Ni3Rh4Ir (space group C2/m); ML-r²SCAN; electrical resistivity times electron mean free path (ρ·λ) for transport along the best axis 6.36 ×10⁻¹⁶ Ω m²
SrTh₂GeNb₂O₁₂ (space group C2/c, No. 15); ML-HSE06; estimated lowest direct energy gap with spin–orbit effects 5.26 eV
Mn₁₈Fe₃Co₁₀Si₅ (space group P6̄m2, No. 187); ML-r²SCAN; product of electrical resistivity ρ and carrier mean free path λ 28.3 ×10⁻¹⁶ Ω m²
Hf₁₆Ti₁₄Cu₇SnPd₂ (space group P2/m, No. 10); ML-r²SCAN; volume scaling exponent of the magnetic moment 4.25